In place of calculations or measurements, all entries below give a machine-learned model's estimate of what the named method would yield. Some random noise has been added.

Turning to a defect pair of vanadium replacing silicon and the nickel interstitial in zinc-blende SiGe (alloy in an ordered configuration), the surrogate hybrid DFT (HSE06) pairing energy (neutral defects, energy cost of separating the pair) amounts to 0.9 eV.
As for the Sn-Ag pair (Sn_{Ge}–Ag_{Ge}) in zincblende SiGe (an ordered alloy), the binding energy of the complex (neutral defects, positive if bound) with surrogate hybrid DFT (HSE06) comes out at -0.1 eV.
Based on surrogate hybrid DFT (HSE06), the total binding energy (neutral cluster relative to all its separate neutral parts, positive if bound) for a single BeCV defect in diamond-cubic Ge (Fd-3m) is estimated at 0.90 eV.
When a defect pair of Al on a lattice site and interstitial Al (Al<sub>Si</sub>–Al<sub>i</sub>) in Si is treated with surrogate hybrid DFT (HSE06), the E<sub>bind</sub> (neutral pair from neutral constituents, positive if bound) is 1.97 eV.
According to surrogate hybrid DFT (HSE06), the sequential binding energy (energy with which the preformed neutral cluster holds one further neutral interstitial) for the defect in diamond cubic Si (No. 227) made by adding a single hydrogen interstitial to the vacancy-centred Se3V cluster equals about 2.9 eV.
Note that the surrogate hybrid DFT (HSE06) stepwise interstitial binding energy for the complex formed when interstitial tungsten joins a dopant-vacancy complex of composition Se4V in diamond cubic silicon (Fd-3m) (remark: all defects neutral) is 0.4 eV.
